The (10-11) surface of MgRuSi in P-62m was studied in ML-BEEF-vdW, on RPBE's structures, where its adsorption energy ΔE$_{ads}$ of OH calculated with the BEEF-vdW functional equals -1.37 eV.
Within ML-RPBE, the GaY$_2$Si$_2$(201) surface in C2/m is found to have a RPBE-calculated hydrogen adsorption energy ΔE_H* of -0.23 eV.
The (10-14) surface of AlGa(BO3)2 in R-3 was studied in ML-r²SCAN, where its Cl adsorption energy (r2SCAN) equals 0.85 eV.
the RuLaGe(001) surface in Pnma was studied in an ML model of the study of adsorption in HSE06 (starting from r2SCAN's structures), where its adsorption energy E$_{ads}$ of CO calculated with the HSE06 hybrid functional equals -2.05 eV.